Estimates, from a fitted model

# ML-estimated enthalpy of formation [eV atom⁻¹]
intermetallic ZrHf₂ = -0.06
lanthanum yttrium hydride (La₀.₃Y₀.₇H₃) = -0.62
erbium osmium oxide (Er₂Os₂O₇) = -2.44
Hg₃IF₄ = -1.31
intermetallic TiZn₁.₁Ga₁.₉ = -0.41
cesium copper oxide (Cs₄Cu₃O₅) = -1.19
SiAu = -0.05
scandium nickel silicide (ScNiSi₂) = -0.77